1. (001) LiNdO₂ surface [I4₁/amd], from the bulk band edges: ML-HSE06 (remark: 4f levels left out) VBM depth below vacuum 5.08 eV
2. (103) Al₂WN₄ surface [I4̄2d], from the bulk band edges: ML-HSE06 VBM depth below vacuum 6.83 eV
3. ScOCl (scandium oxide chloride) [Pmmn], (121) slab, from the bulk band edges: ML-r2SCAN VBM depth below vacuum 8.14 eV
4. LaFeO₃ (lanthanum iron oxide) [Pnma], (120) slab, from the bulk band edges: ML-r2SCAN+U VBM depth below vacuum 5.80 eV
5. (110) NaCdInF₆ surface [P4₂nm], from the bulk band edges: ML-r2SCAN VBM depth below vacuum 9.43 eV
6. CuAs2 [P21/c], (001) surface, from the bulk band edges: ML-r2SCAN VBM depth below vacuum 4.79 eV
7. Sn2Si2Se6 [P21/c], (001) surface, from the bulk band edges: ML-r2SCAN VBM depth below vacuum 5.46 eV
8. (102) LiFeSe₂ surface [I4̄2d], from the bulk band edges: ML-r2SCAN VBM depth below vacuum 6.15 eV